Estimates, from a fitted model

Columns: ML-estimated fundamental band gap [eV]; ML-estimated incompressibility [GPa]; ML-estimated formation enthalpy [eV/atom]; ML-estimated Debye temperature [kelvins]; ML-estimated volume per atom [Å³]
SrSc2Te4 is 1.02 45 -1.56 210 30.5
BaAl2Ti2O8 (C2/c, #15) is 4.63 77 -3.38 420 14.89
Cs2SnBi2Se4S is 1.16 22 -0.75 140 33.9
PS0.85Se0.15 is 2.54 12 -0.21 210 24.1
Al0.821Ga0.179As is 2.23 74 -0.57 370 22.6
CuHgS0.99Te0.01I (Pna21, #33) is 1.82 39 -0.31 150 26.3
Ba2CuO2Cl2 is 2.08 55 -2.42 260 20.1
CeCdCuSe3 is 1.65 53 -1.21 210 24.6
Sr3Rh2(PO4)4 is 2.43 68 -2.58 380 13.34
BaZnBr4 is 5.39 21 -1.88 150 33.0
InCl3O9 is 6.18 19 -0.34 230 15.16
Ba8Sn3SeS10 is 2.31 41 -1.87 220 29.9
Ca0.03Eu0.97In2As2 is 0.12 52 -0.75 230 27.5
MnS2O6 (P21/c, #14) is 5.17 32 -1.63 340 13.79
Sm1.8Tm0.2FeCoO6 (Pnma, #62) is 1.49 180 -2.75 460 11.32
Si0.58In0.42Bi2Te4 is 0.27 36 -0.23 150 31.9
SrKP3O9 (P212121, #19) is 7.64 42 -2.74 390 14.41
Rb2Ba2CdTe2O9 is 3.38 74 -2.02 310 16.35
GeAl2O5 is 7.10 160 -2.93 720 10.66
Er(SbS2)2 is 1.35 41 -0.96 230 24.0
Yb2GeNiO6 is 3.11 180 -2.75 450 10.92
Cl0.9Br0.1GdO is 5.72 90 -3.42 310 17.58
GdAl(SbO4)2 is 3.86 170 -2.50 500 11.90
BaAu2SeS is 2.17 36 -0.95 120 26.8